{"formula": "49.4HfO₂–35.6ZrO₂–14.9Al₂O₃ glass (mol%)", "xc": "ML-r2SCAN+rVV10", "remark": "a learned potential made the glass", "tensile modulus [GPa]": 147}
{"formula": "amorphous Hf67Ti20W13 oxide", "xc": "ML-r2SCAN+rVV10", "remark": "a learned potential made the glass", "tensile modulus [GPa]": 120}
{"formula": "71MgO–29B₂O₃ glass (mol%)", "xc": "ML-r2SCAN+rVV10", "remark": "a learned potential made the glass", "tensile modulus [GPa]": 93}
{"formula": "B₀.₈₃Al₀.₁₄Hf₀.₀₃O₁.₁₄N₀.₂₅ glass", "xc": "ML-r2SCAN+rVV10", "remark": "a learned potential made the glass", "tensile modulus [GPa]": 59}
{"formula": "amorphous Te97Si3 oxynitride with 73% N", "xc": "ML-r2SCAN+rVV10", "remark": "a learned potential made the glass", "tensile modulus [GPa]": 38}
{"formula": "amorphous Al43Si24Mo17B16 oxynitride with 10% N", "xc": "ML-r2SCAN+rVV10", "remark": "a learned potential made the glass", "tensile modulus [GPa]": 95}
{"formula": "Zr₅₄B₃₁P₁₅ glass", "xc": "ML-r2SCAN meta-GGA", "remark": "a learned potential made the glass; the modulus is about 15% above a fully relaxed glass's", "tensile modulus [GPa]": 151}
{"formula": "76.1HfO₂–8.7Al₂O₃–15.2SiO₂ glass (mol%)", "xc": "ML-r2SCAN+rVV10", "remark": "a learned potential made the glass", "tensile modulus [GPa]": 138}
{"formula": "55.5HfO₂–15.6Al₂O₃–28.9SiO₂ glass (mol%)", "xc": "ML-r2SCAN+rVV10", "remark": "a learned potential made the glass", "tensile modulus [GPa]": 123}
{"formula": "50HfO₂–32.6SrO–8.7La₂O₃–8.7SiO₂ glass (mol%)", "xc": "ML-r2SCAN+rVV10", "remark": "a learned potential made the glass", "tensile modulus [GPa]": 89}
{"formula": "glassy Zr₆₁Ta₃₁Si₈", "xc": "ML-r2SCAN meta-GGA", "remark": "a learned potential made the glass; the modulus is about 15% above a fully relaxed glass's", "tensile modulus [GPa]": 90}
{"formula": "amorphous Si76Ni14Y5B5 oxide", "xc": "ML-r2SCAN+rVV10", "remark": "a learned potential made the glass", "tensile modulus [GPa]": 64}
{"formula": "26.6Ga₂O₃–49.4SnO₂–24.1ZnO glass (mol%)", "xc": "ML-r2SCAN+rVV10", "remark": "a learned potential made the glass", "tensile modulus [GPa]": 122}
{"formula": "Ag₈Ga₃Te₈₉ glass", "xc": "ML-r2SCAN+rVV10", "remark": "a learned potential made the glass", "tensile modulus [GPa]": 23}
{"formula": "83HfO₂–9.9Nb₂O₅–7Al₂O₃ glass (mol%)", "xc": "ML-r2SCAN+rVV10", "remark": "a learned potential made the glass", "tensile modulus [GPa]": 139}
{"formula": "Sr₄₅Se₂₈S₂₇ glass", "xc": "ML-r2SCAN+rVV10", "remark": "a learned potential made the glass", "tensile modulus [GPa]": 40}
{"formula": "As₁₈Se₆₅S₁₇ glass", "xc": "ML-r2SCAN+rVV10", "remark": "a learned potential made the glass", "tensile modulus [GPa]": 12}
{"formula": "amorphous Fe54Si26Sr20 oxide", "xc": "ML-r2SCAN+rVV10", "remark": "a learned potential made the glass", "tensile modulus [GPa]": 71}
{"formula": "53.7B₂O₃–34.7WO₃–11.6Ga₂O₃ glass (mol%)", "xc": "ML-r2SCAN+rVV10", "remark": "a learned potential made the glass", "tensile modulus [GPa]": 35}
{"formula": "amorphous Hf85S15 oxide", "xc": "ML-r2SCAN+rVV10", "remark": "a learned potential made the glass", "tensile modulus [GPa]": 127}
{"formula": "amorphous Ba64Y36 oxide", "xc": "ML-r2SCAN+rVV10", "remark": "a learned potential made the glass", "tensile modulus [GPa]": 50}
{"formula": "As₇₇H₂₃ glass (2.788 g/cm3)", "xc": "ML-r2SCAN+rVV10", "remark": "a learned potential made the glass", "tensile modulus [GPa]": 91}
{"formula": "Ta₀.₇₃Ba₀.₂₇O₁.₀₄₇N₀.₆₉₈ glass", "xc": "ML-r2SCAN+rVV10", "remark": "a learned potential made the glass", "tensile modulus [GPa]": 86}
{"formula": "40.8Ta₂O₅–39.4SiO₂–19.7TiO₂ glass (mol%)", "xc": "ML-r2SCAN+rVV10", "remark": "a learned potential made the glass", "tensile modulus [GPa]": 83}
{"formula": "65HfO₂–25La₂O₃–10MgO glass (mol%)", "xc": "ML-r2SCAN+rVV10", "remark": "a learned potential made the glass", "tensile modulus [GPa]": 110}
{"formula": "As₅Ge₆Se₈₉ glass", "xc": "ML-r2SCAN+rVV10", "remark": "a learned potential made the glass", "tensile modulus [GPa]": 12}
{"formula": "P₁₁Se₇₂Te₁₇ glass", "xc": "ML-r2SCAN+rVV10", "remark": "a learned potential made the glass", "tensile modulus [GPa]": 14}
{"formula": "Ge₃₂Si₂₁Se₃₅S₁₂ glass", "xc": "ML-r2SCAN+rVV10", "remark": "a learned potential made the glass", "tensile modulus [GPa]": 32}
{"formula": "In₅₁Al₁₈Se₃₁ glass", "xc": "ML-r2SCAN+rVV10", "remark": "a learned potential made the glass", "tensile modulus [GPa]": 43}
{"formula": "TiO₁.₆₆N₀.₂₂₆ glass", "xc": "ML-r2SCAN+rVV10", "remark": "a learned potential made the glass", "tensile modulus [GPa]": 139}
{"formula": "amorphous Mo54B33Ta13", "xc": "ML-r2SCAN meta-GGA", "remark": "a learned potential made the glass; the modulus is about 15% above a fully relaxed glass's", "tensile modulus [GPa]": 247}
{"formula": "amorphous C42H52B6 at 2.076 g/cm³", "xc": "ML-r2SCAN+rVV10", "remark": "a learned potential made the glass", "tensile modulus [GPa]": 203}